Estimates, from a fitted model

For each compound: ML-estimated E_g [eV]; ML-estimated Debye characteristic temperature [kelvins]
Ca2SnSe4, 1.67 210
Ag3S0.6Se2.4Y, 1.21 194
Yb1.6Nd0.4ZnSe4, 1.70 212
Cs2AgBiBr2.16I3.84, 2.04 123
K3Ta2PS11, 2.27 199
Gd3AsO5Cl2, 4.50 303
Dy0.96In0.04CdBr3 (Pnma, no. 62), 3.23 143
Na2AgP, 1.24 259
CsNa2BS3, 3.58 206
Na0.14Ag0.86GaS2, 2.59 250
TmV2SbO8, 1.66 455
Ga2Se0.21Te2.79, 1.14 197
NaZn2GaO4, 3.63 413
CsPrO2, 3.97 271
Ba2ZnFe6MoO15, 1.89 384
ordered Ge0.5Si0.5Se2, 2.35 202
K2YO5Br, 4.38 328
Zn0.7Ca0.3O, 3.79 386
BeNd2MoO7, 3.11 420
Tm4Si2Se3O7, 3.00 350
Ba0.964Sr0.8H2.529I, 3.10 221
HgSe0.08S0.92, 1.19 151
Fe4Hg11P4Br16, 1.92 125
Cs2AgBiBr4.74I1.26, 2.19 131